amorphous 71.7SiO2–21.4TiO2–7B2O3 (mol%) by ML-r2SCAN+rVV10 (remark: a learned potential made the glass) -> E-modulus 56 GPa